Surrogate-model predictions

We ran ML-estimated HSE06 on interstitial Fe atoms in charge state +3 in Si in Fd-3m (diamond-cubic) and found that its migration barrier is 1 eV. We ran ML-r2SCAN on Nb_Zr + V_Zr complex in ZrN in Fm-3m (rock-salt) and found that its kinetic barrier to long-range diffusion is 4.44 eV.